Rough figures, taken from calculations and perturbed at random

We ran approximate HSE06 on an oxygen–hydrogen defect pair (O_C–H_i) in 4H-SiC and found that its transition level (+1/+3) above Ev is 0.45 eV.